Surrogate-model predictions

1. zinc-blende BN, La-for-B substitution neighboring a F-for-N substitution: surrogate hybrid DFT (HSE06) pair binding energy ((F_{N}–La_{B})[+1] formed from F_{N}[+1] + La_{B}[0], energy released on pairing) 2.27 eV